Estimates, from a fitted model

Columns: ML-estimated Youngs modulus [gigapascals]; ML-estimated bulk modulus B [gigapascals]; ML-estimated formation enthalpy [eV/atom]; ML-estimated average volume per atom [Å³]; ML-estimated thermal conductivity κ [W/(m K)]
Cr0.87Ru0.13 is 275, 200, 0.06, 12.30, 14
Nb1.69Ni1.31 is 235, 210, -0.21, 14.62, 13
Fe2CuC0.95N0.05 is 176, 180, 0.11, 10.31, 12
Er2Ta is 86, 68, 0.01, 25.6, 11
CaFe0.6Co1.4As2 is 101, 64, -0.62, 16.67, 9
Ti0.28V0.72C is 474, 270, -0.66, 9.50, 31
Mo0.92Br0.08 is 254, 230, -0.04, 15.96, 28
Ti0.6Co2.4 is 199, 190, -0.22, 11.93, 23
Ti3Si0.6Ge0.4C2 (P63/mmc, #194) is 322, 170, -0.9, 12.08, 32
CrSiTl is 94, 63, 0.07, 18.45, 6.0
Al3C6ScTi3 is 345, 190, -0.67, 10.91, 20
EuSMo2O8 is 70, 57, -2.2, 15.12, 2.5
HfZnSb2N2 is 107, 79, -0.52, 18.08, 3.4
Ag2S0.9Se0.1 is 28.1, 60, -0.12, 19.35, 0.27
La0.17Y0.83Ni5 is 181, 140, -0.32, 13.79, 35
YbSi2 is 127, 80, -0.55, 18.34, 21
Al12Co is 129, 90, -0.14, 16.27, 47
FeNbV is 218, 210, -0.12, 14.20, 18
V0.3W0.7 is 319, 270, -0.06, 15.22, 130
In0.08Ti0.92 is 126, 100, -0.08, 17.80, 6.7
Hf0.03Ti0.97N is 462, 300, -1.8, 9.69, 56
Ta0.54Al0.072Fe0.37Pb0.018 is 253, 220, -0.18, 15.09, 9
BrO4PSr2 is 81, 66, -3.1, 16.54, 1.7
H4In2Sr is 44.8, 29, -0.19, 15.97, 2.2
Ba5Al7Ge8Ag is 78, 50, -0.51, 24.6, 5.4
Sn0.22Co1.78 is 198, 170, -0.03, 12.11, 37
SbTiAs6H3 is 59, 40, -0.14, 17.84, 2.3
Cr0.03Sm0.97 is 47.9, 38, -0.01, 32.8, 6.1
Mg2.99Y0.01Sb0.88Bi1.12 is 37.6, 42, -0.41, 26.8, 1.2
InN2Sn is 156, 120, 0.03, 14.68, 21
Al5Co4Rh is 263, 170, -0.65, 12.10, 66
Li4HfGe4N is 110, 69, -0.50, 15.25, 7.5